CdBeS2 [Pna21] by ML-HSE06 → high-frequency dielectric constant 5.13
Cu(111)/Sr-ended SrZrO3(010) (orthorhombic perovskite structure) by ML-r2SCAN+rVV10 (remark: this method failed a lab check) → work of separation W_sep 0.93 J m-2
amorphous SiO2/HfO2 with an oxide layer of 50% Cs and 50% Gd by ML-r2SCAN (remark: a learned potential made the glass; this method failed a lab check; the HfO2 is largely crystalline) → Vth shift -1.185 V
Ca2GeN2 [P42/mbc], (110) surface by ML-r2SCAN → E_vac − EF 3.23 eV
sodium tin phosphide NaSnP [Pnma, no. 62], In-on-Na substitution by ML-r2SCAN+rVV10 with HSE06 band edges (remark: further charges may be stable) → donor level (1+/0) above Ev 0.54 eV
Mo2O12STe [P-1, no. 2] by ML-r2SCAN+rVV10 → estimated band gap 1.98 eV
francium sodium gadolinium chloride Fr2NaGdCl6 [Fm-3m, no. 225], (110) facet by ML-r2SCAN → E_surf 0.25 J m-2
CaAg3 [I4/mmm] by ML-r2SCAN → resistivity ρ at 300 K 6.9 uOhm cm